- Y₄Hf₃O₁₂ [R-3]: ML-hybrid DFT (HSE06) (remark: without LO-TO splitting) highest optical phonon frequency at Γ 755 1/cm